The following values are all machine-learning estimates of the named functional's results, rather than calculations or measurements. Some random noise has been added.

System: a vacancy decorated with two Sb and one Si on adjacent substitutional sites in germanium; functional: ML-estimated HSE06; vacancy-dopant cluster binding energy (amount by which the neutral cluster lies below all its isolated neutral parts): 3.1 eV.
When interstitial Sc adjacent to a single As atom replacing Ge in SiGe, ordered as zinc blende (the real alloy is random) is treated with ML-estimated HSE06, the neutral-state binding energy is 0.4 eV.
The entry for Te occupying one Si site at an interface site in the TiCu2Al/Si(110) stack (remark: an idealized interface) records the ML-estimated r2SCAN segregation energy (dopant energy at the best interface site minus that inside the semiconductor) as -1.83 eV.
Within ML-estimated r2SCAN, the bulk-to-interface transfer energy (dopant energy at the best interface site minus that in the semiconductor) for the O interstitial at the Si(111) face beneath a layer of YGe (remark: an idealized interface) comes to -2.3 eV.
The table lists the ML-estimated HSE06 binding energy (separated minus paired, all defects neutral) for the Mg_Si substitutional defect directly beside the V_Si defect in orthorhombic Si2N2O as 2.8 eV.
